Estimates, from a fitted model

ML-estimated Debye temperature θ_D [kelvin]:
K₂Ti₃: 209
Ta₀.₀₈Ti₀.₉₂B₁.₉₇: 1097
Ca2Mn3P2O2: 363
Ti2.71Ni2Sn0.29: 393
Ba2Co2Ni(SeO)2: 234
TiSiTe6Ru5: 243
LiZn₂F₅: 405
Er5Si3: 304